These calculated values have been blurred a little, so none is exact

Task: estimate the approximate HSE06 result for Ga on Mg's site next to Ga on Mg's site in MgO (Fm-3m).
Answer: transition level above valence band (+2/0) 4.65 eV

Task: estimate the approximate HSE06 result for the Sr_Hf-Y_Hf complex in polar orthorhombic HfO2 (Pca21).
Answer: thermodynamic 0/-1 level above the valence band 1.32 eV